| Crystal | Symmetry | Case | Method | Remark | Result |
|---|---|---|---|---|---|
| film of orthorhombic CrSBr(001) on tetragonal ZnF₂(110) | - | - | ML-r2SCAN+rVV10 | this method failed a lab check | work of separation 0.2 J/m² |
| Nb₃SeI₃Br₄ | P3m1 | - | ML-r2SCAN+rVV10 | - | ΔEf -1.0 eV/atom |
| lithium formate monohydrate (CH₃LiO₃) | - | - | ML-r2SCAN | - | electronic part of the relative permittivity (εel) 2.1 |
| NbN₂ | Cmce | - | ML-r2SCAN+D4 | - | ΔEf -0.8 eV/atom |
| Pb₂Sb₃O₉Br | P3̄ | Sb vacancy diffusion, ion charge: 2, path: the easiest | ML-r2SCAN on a learned potential's paths | - | diffusion barrier 2.2 eV |
| YbS | Fm-3m | (111) surface | ML-r2SCAN | - | work function 4.1 eV |
| MgCa₅As₂Br₆ | P3̄m1 | - | ML-r2SCAN+rVV10 | - | predicted energy band gap 2.2 eV |
| 1L-SnO supported on V(110) | - | - | ML-r2SCAN+rVV10 with HSE06 band edges | this method failed a lab check | electron injection barrier 1.7 eV |
| PdSn₄/GaAs(110) contact | - | - | ML-r2SCAN | - | interfacial energy per unit area (γ_int) 0.7 J/m² |
| Ta₃N₅(011) (pseudobrookite type) with a Sn(100) overlayer | - | - | ML-r2SCAN+rVV10 with HSE06 band edges | - | electron injection barrier 0.0 eV |
| FrSi₂As₃ | Cmc2₁ | - | ML-r2SCANh | - | static relative permittivity 11 |
| Cs2Li2InP3 | P63mc | - | ML-r2SCAN and r2SCAN+rVV10 | - | electronic part of the relative permittivity (εel) 6.5 |